# Estimates from a network trained on simulations for known or invented materials (not first-principles results)

Calculations on DyAuCo in Pnma with ML-r²SCAN yield an ωp of 2.2 eV. With ML-r2SCAN+rVV10 with HSE06 band edges, we obtain for BaZrN2(001) on Y2Ti2O7(110) a valence band step from Y2Ti2O7 to BaZrN2 of 2.7 eV.